Estimates for ideal, clean interfaces

1. Ba2BiSbO6 (11-20)/SrN6 (011): ML-estimated r2SCAN+rVV10 separation work 0.56 J/m2
2. Mg(0001) on TaN(10−10) (tungsten carbide structure): ML-estimated r2SCAN+rVV10 (remark: this method has passed no lab check, and failed one on pairs that react) ideal work of separation (W_sep) 1.89 J/m2
3. Er2O2Se (0001)/PbSe (111): ML-estimated r2SCAN+rVV10 separation work 0.32 J/m2
4. Ni3Si (110)/Ir3Ge7 (110): ML-estimated r2SCAN+rVV10 separation work 3.66 J/m2
5. InAs (111)A/SrCuAs (11-20): ML-estimated r2SCAN+rVV10 separation work 1.02 J/m2
6. Ce (001)/SnO2 (110) interface: ML-estimated r2SCAN+rVV10 (remark: this method failed a lab check: a work of adhesion's change between two substrates) ideal work of separation (W_sep) 3.27 J/m2
7. Ag2GeS3 (010)/LiAlGe (110): ML-estimated r2SCAN+rVV10 separation work 1.02 J/m2
8. MgGeAs2 (100)/CdGeAs2 (100): ML-estimated r2SCAN+rVV10 separation work 1.11 J/m2
9. Ti5Al2C3 (0001)/AlGaN2 (110) [wurtzite (10-10)]: ML-estimated r2SCAN+rVV10 (remark: this method failed a lab check: work of separation) separation work 3.86 J/m2
10. ZrTe2 (0001)/Ti5Si4 (001): ML-estimated r2SCAN+rVV10 separation work 1.35 J/m2
11. Ti5Si3 (10-11)/K (110): ML-estimated r2SCAN+rVV10 separation work 0.92 J/m2
12. Cmcm HfSi2(010) on Pm-3m HoMg(110): ML-estimated r2SCAN+rVV10 separation work 3 J/m2